Neural-network predictions.

compound  space group  system  method  remark  result
orthorhombic Bi2EuS4  Pnma  Eu vacancy  ML-HSE06  further charges may be stable  transition level above valence band (+1/0) 0.4 eV
orthorhombic Bi2In2Nb16Ta  Fddd  (011) surface plane  ML-PBEsol  -  work function 4.0 eV
CaZn3Pt4O12  Im-3  -  ML-r2SCAN+U  -  mean electron mass 1.1 m_e
AlSb(110) [F-43m]/HoAuSn(110) [F-43m] heterojunction  -  -  ML-r2SCAN+rVV10 with HSE06 band edges  4f levels left out  valence offset (film less substrate) -1.0 eV